Approximate values: calculated results with some random noise added.

If you need the metastable trap depth Ec − Et (3+/2+) for F on C's site next to Ti on Si's site in 4H-SiC (P63mc), approximate hybrid DFT (HSE06) gives about 2.4 eV.
Density functional theory with approximate hybrid DFT (HSE06) puts the metastable trap depth Ec − Et (-/2-) for Al replacing Zr next to Mg replacing Hf in ordered Hf0.5Zr0.5O2 (Pc, an ordered alloy) (remark: the host may rearrange around Al_Zr–Mg_Hf(-1); Al_Zr–Mg_Hf can rearrange into a lower defect) at about 3.6 eV.
Evaluating the metastable trap depth Ec − Et (4+/3+) for Ge replacing Ga next to N replacing O in beta-Ga2O3 (remark: the host may rearrange around Ge_Ga–N_O(+3)) with approximate hybrid DFT (HSE06) gives 4.15 eV.
In this work, the metastable trap depth Ec − Et (+/0) for the O vacancy next to an interstitial H atom in HfO2 (Pca2_1) (remark: the atom fills the vacancy) at the approximate hybrid DFT (HSE06) level is about 0.67 eV.
When Mg on Zr's site next to Nb on Zr's site in monoclinic ZrO2 (P21/c) (remark: the host may rearrange around Mg_Zr–Nb_Zr(+1)) is treated with approximate hybrid DFT (HSE06), the metastable trap depth Ec − Et (+/0) is 3.9 eV.
Property: metastable trap depth Ec − Et (2+/+); system: a substitutional Be dopant next to a C self-interstitial in diamond (C) (remark: Be_C–C_i(+2) has rearranged away from the named sites); approximate hybrid DFT (HSE06) value: about 2.58 eV.
For Ga on Zn's site next to Sn on Zn's site in wurtzite ZnO (P63mc), the metastable trap depth Ec − Et (2+/+) at the approximate hybrid DFT (HSE06) level of theory is 0.5 eV.
For a substitutional P dopant next to a substitutional P dopant in cubic diamond (C), the metastable trap depth Ec − Et (2+/+) at the approximate hybrid DFT (HSE06) level of theory is 2.33 eV.
For C replacing O next to C replacing O in ordered Hf0.5Zr0.5O2 (Pc, an ordered alloy) (remark: a level of C_O–C_O may be missing), the approximate hybrid DFT (HSE06) metastable trap depth Ec − Et (3+/2+) is about 4.8 eV.
The approximate hybrid DFT (HSE06) value of the metastable trap depth Ec − Et (2-/3-) for La replacing Hf next to the O vacancy in HfO2 (Pca2_1) is about 0.53 eV.
